Estimated by a model fitted to DFT

compound & method & remark & result \\
\hline
Pm-3m LaPd3(100) on Cmme Pb2OClF(010) & ML-estimated r2SCAN+rVV10 & this method failed a lab check: work of separation & ideal work of separation (W_sep) 0.75 J m-2 \\
YbIn(111)/ThIr5(0001) interface & ML-estimated r2SCAN+rVV10 & - & ideal work of separation (W_sep) 4.29 J m-2 \\
NbP(103)/orthorhombic CsPbBr3(010) interface & ML-estimated r2SCAN+rVV10 & this method failed a lab check: work of separation & ideal work of separation (W_sep) 0.68 J m-2 \\
ZrMo2(110)/Nb3Au(100) interface & ML-estimated r2SCAN+rVV10 & - & ideal work of separation (W_sep) 4.58 J m-2 \\
Ti(10-11)/YAg(110) interface & ML-estimated r2SCAN+rVV10 & - & ideal work of separation (W_sep) 2.79 J m-2 \\
Ag2BaSnS4(010)/AgLaOS(001) interface & ML-estimated r2SCAN+rVV10 & - & ideal work of separation (W_sep) 0.68 J m-2 \\
YPd3(100)/ZnTe(100) interface & ML-estimated r2SCAN+rVV10 & this method failed a lab check: work of separation & ideal work of separation (W_sep) 1.57 J m-2 \\
Ce(111) on HfC(001) (rock salt structure) & ML-estimated r2SCAN+rVV10 & this method has passed no lab check, and failed one on pairs that react & separation work 2.34 J m-2 \\
BaF2(110)/K3OI(110) interface & ML-estimated r2SCAN+rVV10 & - & ideal work of separation (W_sep) 0.54 J m-2 \\
Nb2AlC(0001)/Nd2O2Se(0001) interface & ML-estimated r2SCAN+rVV10 & this method failed a lab check: work of separation & ideal work of separation (W_sep) 2.13 J m-2 \\
Li2S(110)/BiFeO3(11-20) interface & ML-estimated r2SCAN+rVV10 & - & ideal work of separation (W_sep) 1.65 J m-2 \\
VB(010)/Rh(110) interface & ML-estimated r2SCAN+rVV10 & - & ideal work of separation (W_sep) 5.43 J m-2 \\